Neural-network predictions for materials that may not exist

rhombohedral Pt4InP10 (space group R3m) / ML-DFT (r2SCAN) / mean phonon frequency 266 cm-1